Surrogate-model predictions

{"compound": "film of cubic YMg(100) on cubic Nb₃Ge(111)", "method": "surrogate r2SCAN+rVV10", "work of separation (WoS) [J/m2]": 2.83}
{"compound": "film of cubic LiZn(111) on cubic GaSb(111)A", "method": "surrogate r2SCAN+rVV10", "remark": "this method failed a lab check: work of separation", "work of separation (WoS) [J/m2]": 1.43}